tetragonal yttrium oxytelluride (Y2O2Te) (I4/mmm), Y_Te + Te_Y antisite pair, charge: 0 by ML-r2SCAN meta-GGA => formation energy of a pair of neighbouring anti-site defects 10.61 eV
AlAs0.1875P0.5Sb0.3125/In0.0625Al0.9375As on InP(001) by ML-HSE06 + spin-orbit coupling (remark: this method failed a lab check) => VBO (first layer relative to the second layer) 0.22 eV
P-3m1 NiTe2(0001) on P213 RhSi(111) by ML-r2SCAN+rVV10 (remark: this method failed a lab check) => work of separation 1.76 J/m²
monoclinic Sb2Te4O11 (P21/c), native antimony interstitial, in the growth regime where the defect forms most readily by ML-r2SCAN with HSE06 band edges (remark: further charges may be stable) => formation energy (E_F = E_g/2) 3.22 eV
CdGaAlSe4 (I-4) by ML-r2SCAN meta-GGA => bulk modulus B 38.1 GPa
hexagonal AlAuLa4N2 (P-6m2) by ML-r2SCAN meta-GGA => E_form -1.00 eV per atom
single-layer MoTe2/VS2 by ML-r2SCAN+rVV10 with HSE06 band edges (remark: this method failed a lab check) => Schottky barrier Φ_n 1.30 eV
monoclinic K5Cs2P4Br3O12 (C2/c), strontium substitutional on cesium by ML-DD-RSH-CAM (remark: further charges may be stable) => acceptor level (1-/0) above E_v 7.52 eV